ML-r²SCAN+rVV10 gives the Ag(111)–Sc2O3(110) interface (remark: this method failed a lab check) a work of separation of 0.82 J/m².

an ML model of a learned potential predicts that amorphous aluminum silicon scandium oxide (Si/(Al+Si+Sc) = 0.28, Sc/(Al+Si+Sc) = 0.26) has a density of 2.91 g/cm³.

ML-DFT-HSE06 gives Ca2Mn(AlO3)2 (space group C2/m) an estimated band gap of 3.83 eV.

ML-DFT-r2SCAN predicts that the (Mo_K + K_Mo) defect complex in KHoMo2O8 (space group Pbcn) (charge: 0) has an energy to exchange two nearby atoms of 5.69 eV.

ML-DFT-r2SCAN gives Au dissolved in Pt at 750 K a free energy of segregation to grain boundaries of -0.15 eV.

ML-DFT-r2SCAN gives BiB2O4F (space group P-6) an electron effective mass of 1.50 m_e.

ML-DFT-r2SCAN predicts that a (111) slab of Ca2Ag3Ce2 (space group Cmcm) has a work function of 2.92 eV.

ML-DFT-r2SCAN predicts that Li2Ca2Hf2O7 (space group P6_122) has an estimated band gap of 4.64 eV.

ML-r²SCAN with hybrid band edges gives the a-Hf0.9Zr0.1O2/Ge interface (remark: a learned potential made the glass; this method failed a lab check) an electron barrier of 2.63 eV.

ML-r²SCAN+rVV10 predicts that TaAs(001) deposited on Sr2ZnN2(001) (remark: this method failed a lab check) has a work of separation of 2.09 J/m².

ML-DFT-r2SCAN predicts that ZrP2 (space group P-3m1) has a resistivity at 300 K of 29.8 μΩ cm.

ML-DFT-r2SCAN gives Cr and Nb on each other's sites in CrNb4Te8 (space group P63/mmc) (charge: 0) an energy to exchange two nearby atoms of 1.46 eV.